the Y-Ta-Pt-Ga compound Y₂TaPt₄Ga₃ (space group P-4m2, no. 115) was studied in ML-r²SCAN, where its B/G ratio equals 4.59.